Compound; Space group; Case; Functional; Remark; Result
NiRu₂Al₃; P3̄m1, #164; -; ML-r2SCAN meta-GGA; -; estimated electronic band gap 0.0 eV
a-Fe₀.₅₄B₀.₂₆Y₀.₂; -; -; ML-r2SCAN meta-GGA; a learned potential made the glass; per-atom formation energy 0.0 eV/atom
CuHgO₂; P2₁/c, #14; -; ML-r2SCAN+rVV10; -; K_0 82 GPa
Sr₁₅Nb₂Cd₇W₇O₄₈; P2₁/c, #14; -; ML-r2SCAN meta-GGA; -; m_h 3.0 m_e
Ca₅Zn₃; I4/mcm, #140; -; ML-r2SCAN meta-GGA; -; intrinsic resistivity at 300 K 43 μΩ cm
cuprite Cu₂O; -; Hᵢ center; ML-HSE06 hybrid DFT; further charges may be stable; (+1/0) donor level above the valence band 0.6 eV
Pm-3m KMgF3(100) on Pm-3m CsPbBr3(100); -; -; ML-r2SCAN+rVV10; this method failed a lab check; interfacial work of separation 0.4 J m⁻²
trigonal Ge₂Sb₂Te₅(0001)/SiO₂(100) [I4̄2d] stack; -; -; ML-r2SCAN+rVV10 with HSE06 band edges; -; valence-band offset (Ge₂Sb₂Te₅ minus SiO₂) 4.5 eV
V₂I(0001); P3̄, #147; -; ML-r2SCAN meta-GGA; -; work function 3.9 eV
Mo3Fe on amorphous HfO2; -; -; ML-r2SCAN meta-GGA; "a learned potential made the glass; this method failed a lab check"; effective work function 3.9 eV
ordered Mg₀.₅Cd₀.₅S; Cm, #8; at 300 K; ML-r2SCAN meta-GGA; -; isotope-pure lattice thermal conductivity (LTC) 8 W/m·K
LaGe/GaAs(001) stack; -; -; ML-r2SCAN with HSE06 band edges; this method failed a lab check; Schottky barrier to the conduction band 0.3 eV
GeSbSe; I2₁3, #199; at 300 K; ML-r2SCAN+rVV10; -; isotope-pure lattice thermal conductivity (LTC) 1.3 W/m·K
Hf2Zr4Ti9Pd6Pt3; P63/mcm; -; ML-r2SCAN meta-GGA; -; ħω_p 2.0 eV
KCdScTe₃; Cmcm, #63; -; ML-DD-r2SCANH with spin-orbit coupling; -; estimated electronic band gap 1.9 eV
melt-quenched amorphous Si₀.₈₇Ba₀.₁₃Ox; -; -; ML-r2SCAN+rVV10; a learned potential made the glass; per-atom formation energy -3.0 eV/atom
Nd₂AgCuO₂Te₂; P4̄m2, #115; -; ML-r2SCAN meta-GGA; -; ε_s 20
In₂WO₅(O₂); Pna2₁, #33; -; ML-r2SCAN+rVV10; -; m_h 9 m_e
BaCd(CO3)2; P21/m; P on O's site; ML-r2SCAN with HSE06 band edges; further charges may be stable; (0/-1) acceptor level above the valence band 3.0 eV
Ni₂BeSnTe₄(112); I4̄2m, #121; -; an ML model of the study of adsorption in HSE06 (starting from r2SCAN's structures); -; ΔE_ads(CO) at the HSE06 level -1.1 eV
melt-quenched amorphous GeTiZrOx (Ge:Ti:Zr = 49:30:21); -; -; an ML model of a learned potential; -; mass density 4.0 g/cc
In0.5Ga0.5As0.9375Sb0.0625/Cd0.125Mg0.875Se on GaAs(001); -; -; ML-HSE06+SOC; this method failed a lab check; valence-band offset (In₀.₅Ga₀.₅As₀.₉₃₇₅Sb₀.₀₆₂₅ minus Cd₀.₁₂₅Mg₀.₈₇₅Se) 1.8 eV
Sc₄TeSe₄; I4/m, #87; -; ML-r2SCAN meta-GGA; -; formation energy -1.8 eV/atom
ordered Al₀.₅Ga₀.₅As₀.₂₅P₀.₇₅(100); C2, #5; from the bulk band edges; ML-r2SCAN meta-GGA; -; ionization potential 5.7 eV